Neural-network predictions for real and hypothetical materials:

Task: estimate the ML-r2SCAN result for PdIr2Sc3 in P4/mmm.
Answer: lowest plasma frequency 3.80 eV